ML-DFT-r2SCAN gives X1-Lu2SiO5 (remark: without LO-TO splitting) a highest zone-center phonon frequency of 1028 cm⁻¹.